orthorhombic Mg<sub>3</sub>Pd<sub>3</sub>Cr (Cmcm); ML-r²SCAN; free-carrier plasma frequency 3.58 eV